ML estimates

Task: estimate the ML-HSE06 + spin-orbit coupling result for the ZnTe–MgS heterointerface on InP(110) (remark: this method failed a lab check).
Answer: valence band offset (ZnTe relative to MgS) 2.42 eV

Q: What does ML-HSE06 + spin-orbit coupling give for the In$_{0.25}$Al$_{0.625}$Ga$_{0.125}$As–InAs$_{0.25}$P$_{0.75}$ heterointerface on InAs(001) (remark: this method failed a lab check)?
A: The valence band offset (In$_{0.25}$Al$_{0.625}$Ga$_{0.125}$As relative to InAs$_{0.25}$P$_{0.75}$) is 0.13 eV.

Q: What does ML-HSE06 + spin-orbit coupling give for the Zn$_{0.4375}$Cd$_{0.5625}$Se–Cd$_{0.3125}$Mg$_{0.6875}$S heterointerface on Cd$_{0.375}$Mg$_{0.625}$S$_{0.125}$Se$_{0.6875}$Te$_{0.1875}$(001) (remark: this method failed a lab check)?
A: The valence band offset (Zn$_{0.4375}$Cd$_{0.5625}$Se relative to Cd$_{0.3125}$Mg$_{0.6875}$S) is 0.93 eV.

Task: estimate the ML-HSE06 + spin-orbit coupling result for the In$_{0.125}$Al$_{0.1875}$Ga$_{0.6875}$As$_{0.5625}$P$_{0.4375}$–GaP$_{0.8125}$Sb$_{0.1875}$ heterointerface on Al$_{0.6875}$Ga$_{0.3125}$P(001) (remark: this method failed a lab check).
Answer: valence band offset (In$_{0.125}$Al$_{0.1875}$Ga$_{0.6875}$As$_{0.5625}$P$_{0.4375}$ relative to GaP$_{0.8125}$Sb$_{0.1875}$) -0.23 eV

Q: What does ML-HSE06 + spin-orbit coupling give for the Al$_{0.6875}$Ga$_{0.3125}$As$_{0.5625}$P$_{0.4375}$–GaP heterointerface on GaP(001) (remark: this method failed a lab check)?
A: The valence band offset (Al$_{0.6875}$Ga$_{0.3125}$As$_{0.5625}$P$_{0.4375}$ relative to GaP) is 0.04 eV.

Task: estimate the ML-HSE06 + spin-orbit coupling result for the Cd$_{0.25}$Mg$_{0.75}$Te–Mg$_{0.625}$Cd$_{0.375}$Te heterointerface on Hg$_{0.625}$Mg$_{0.375}$Te(001) (remark: this method failed a lab check).
Answer: valence band offset (Cd$_{0.25}$Mg$_{0.75}$Te relative to Mg$_{0.625}$Cd$_{0.375}$Te) -0.10 eV

Q: What does ML-HSE06 + spin-orbit coupling give for Al0.3125Ga0.6875As0.125P0.875/Al0.75Ga0.25P on GaP0.875Sb0.125(001) (remark: this method failed a lab check)?
A: The valence band offset (Al$_{0.3125}$Ga$_{0.6875}$As$_{0.125}$P$_{0.875}$ relative to Al$_{0.75}$Ga$_{0.25}$P) is 0.33 eV.

Q: What does ML-HSE06 + spin-orbit coupling give for the Al$_{0.625}$Ga$_{0.375}$As–AlAs$_{0.4375}$Sb$_{0.5625}$ heterointerface on InP(001) (remark: this method failed a lab check)?
A: The valence band offset (Al$_{0.625}$Ga$_{0.375}$As relative to AlAs$_{0.4375}$Sb$_{0.5625}$) is -0.22 eV.

Q: What does ML-HSE06 + spin-orbit coupling give for the Ge$_{0.875}$Sn$_{0.125}$–Sn heterointerface on Al$_{0.375}$Ga$_{0.625}$As(001) (remark: this method failed a lab check)?
A: The valence band offset (Ge$_{0.875}$Sn$_{0.125}$ relative to Sn) is 0.17 eV.

Q: What does ML-HSE06 + spin-orbit coupling give for the Al$_{0.0625}$Ga$_{0.9375}$As–AlAs$_{0.75}$Sb$_{0.25}$ heterointerface on GaAs(001) (remark: this method failed a lab check)?
A: The valence band offset (Al$_{0.0625}$Ga$_{0.9375}$As relative to AlAs$_{0.75}$Sb$_{0.25}$) is 0.03 eV.

Q: What does ML-HSE06 + spin-orbit coupling give for In0.25Ga0.75As/In0.6875Ga0.3125As0.5P0.5 on InP(001) (remark: this method failed a lab check)?
A: The valence band offset (In$_{0.25}$Ga$_{0.75}$As relative to In$_{0.6875}$Ga$_{0.3125}$As$_{0.5}$P$_{0.5}$) is 0.27 eV.

Q: What does ML-HSE06 + spin-orbit coupling give for Zn0.375Cd0.625Se/MgS0.25Se0.75 on InP(001) (remark: this method failed a lab check)?
A: The valence band offset (Zn$_{0.375}$Cd$_{0.625}$Se relative to MgS$_{0.25}$Se$_{0.75}$) is 0.95 eV.

Task: estimate the ML-HSE06 + spin-orbit coupling result for the In$_{0.125}$Al$_{0.875}$As$_{0.5}$Sb$_{0.5}$–In$_{0.625}$Al$_{0.375}$As heterointerface on InP(001) (remark: this method failed a lab check).
Answer: valence band offset (In$_{0.125}$Al$_{0.875}$As$_{0.5}$Sb$_{0.5}$ relative to In$_{0.625}$Al$_{0.375}$As) 0.24 eV

Task: estimate the ML-HSE06 + spin-orbit coupling result for the AlAs$_{0.6875}$P$_{0.3125}$–Al$_{0.8125}$Ga$_{0.1875}$As$_{0.8125}$P$_{0.1875}$ heterointerface on Al$_{0.25}$Ga$_{0.75}$As(001) (remark: this method failed a lab check).
Answer: valence band offset (AlAs$_{0.6875}$P$_{0.3125}$ relative to Al$_{0.8125}$Ga$_{0.1875}$As$_{0.8125}$P$_{0.1875}$) -0.15 eV

Task: estimate the ML-HSE06 + spin-orbit coupling result for the AlAs$_{0.1875}$P$_{0.8125}$–Al$_{0.4375}$Ga$_{0.5625}$As$_{0.75}$Sb$_{0.25}$ heterointerface on GaAs(001) (remark: this method failed a lab check).
Answer: valence band offset (AlAs$_{0.1875}$P$_{0.8125}$ relative to Al$_{0.4375}$Ga$_{0.5625}$As$_{0.75}$Sb$_{0.25}$) -1.04 eV

Q: What does ML-HSE06 + spin-orbit coupling give for InAs/MgSe0.8125Te0.1875 on ZnTe(001) (remark: this method failed a lab check)?
A: The valence band offset (InAs relative to MgSe$_{0.8125}$Te$_{0.1875}$) is 1.27 eV.

Q: What does ML-HSE06 + spin-orbit coupling give for the In$_{0.875}$Ga$_{0.125}$As–AlP$_{0.375}$Sb$_{0.625}$ heterointerface on InP(001) (remark: this method failed a lab check)?
A: The valence band offset (In$_{0.875}$Ga$_{0.125}$As relative to AlP$_{0.375}$Sb$_{0.625}$) is 0.08 eV.

Task: estimate the ML-HSE06 + spin-orbit coupling result for the ZnO–Mg$_{0.125}$Cd$_{0.1875}$Zn$_{0.6875}$O heterointerface on GaN(0001) (remark: this method failed a lab check).
Answer: valence band offset (ZnO relative to Mg$_{0.125}$Cd$_{0.1875}$Zn$_{0.6875}$O) 0.05 eV

Q: What does ML-HSE06 + spin-orbit coupling give for the In$_{0.5625}$Ga$_{0.4375}$As–In$_{0.8125}$Al$_{0.125}$Ga$_{0.0625}$P heterointerface on InP(110) (remark: this method failed a lab check)?
A: The valence band offset (In$_{0.5625}$Ga$_{0.4375}$As relative to In$_{0.8125}$Al$_{0.125}$Ga$_{0.0625}$P) is 0.48 eV.

Q: What does ML-HSE06 + spin-orbit coupling give for the In$_{0.4375}$Al$_{0.5625}$As$_{0.25}$P$_{0.75}$–GaAs$_{0.3125}$P$_{0.5}$Sb$_{0.1875}$ heterointerface on GaP(001) (remark: this method failed a lab check)?
A: The valence band offset (In$_{0.4375}$Al$_{0.5625}$As$_{0.25}$P$_{0.75}$ relative to GaAs$_{0.3125}$P$_{0.5}$Sb$_{0.1875}$) is -0.72 eV.

Q: What does ML-HSE06 + spin-orbit coupling give for the In$_{0.1875}$Al$_{0.0625}$Ga$_{0.75}$As–InP heterointerface on InP(001) (remark: this method failed a lab check)?
A: The valence band offset (In$_{0.1875}$Al$_{0.0625}$Ga$_{0.75}$As relative to InP) is 0.52 eV.

Task: estimate the ML-HSE06 + spin-orbit coupling result for the In$_{0.5}$Ga$_{0.5}$As$_{0.125}$Sb$_{0.875}$–Hg$_{0.4375}$Cd$_{0.5625}$S$_{0.5625}$Se$_{0.4375}$ heterointerface on InAs$_{0.25}$P$_{0.75}$(001) (remark: this method failed a lab check).
Answer: valence band offset (In$_{0.5}$Ga$_{0.5}$As$_{0.125}$Sb$_{0.875}$ relative to Hg$_{0.4375}$Cd$_{0.5625}$S$_{0.5625}$Se$_{0.4375}$) 1.48 eV

Q: What does ML-HSE06 + spin-orbit coupling give for the In$_{0.3125}$Ga$_{0.6875}$As$_{0.75}$Sb$_{0.25}$–In$_{0.3125}$Al$_{0.6875}$As heterointerface on In$_{0.25}$Ga$_{0.75}$As(001) (remark: this method failed a lab check)?
A: The valence band offset (In$_{0.3125}$Ga$_{0.6875}$As$_{0.75}$Sb$_{0.25}$ relative to In$_{0.3125}$Al$_{0.6875}$As) is 0.73 eV.

Q: What does ML-HSE06 + spin-orbit coupling give for the GaAs–InAs$_{0.25}$P$_{0.75}$ heterointerface on GaAs(001) (remark: this method failed a lab check)?
A: The valence band offset (GaAs relative to InAs$_{0.25}$P$_{0.75}$) is 0.09 eV.